Estimates, from a fitted model

# ML-estimated bulk modulus [gigapascals]; ML-estimated thermal conductivity [W/mK]; ML-estimated highest Γ-point phonon frequency [wavenumbers]
SrAu2C4N4: 21.6 1.86 2400
SrSb₂Te₄: 32.8 0.75 160
Dy2Pb2O7: 167 1.63 670
Pd0.27Au0.73H: 83 25.5 1000
Cu₂CsO₄ (space group Fd-3m, No. 227): 54 2.57 730
Sr2IF3: 42.5 2.06 340
HfNi3Mn: 160 12.3 300
Yb₀.₀₆Y₀.₉₄ (space group P6₃/mmc, No. 194): 40.2 8.6 150
Co₅PSe: 146 5.3 400
OsI₂O: 38.2 2.36 620
Tm₂Ga₂K₂O₇: 96 2.73 720
SSb: 26.8 1.44 300
H2Hg(RuO3)2: 91 2.24 1900
EuAs₃Rh: 89 2.74 270
Al₂SiN: 119 38.6 620
Hf₀.₉₄Zr₀.₀₆Li₂S₃: 48.3 1.62 400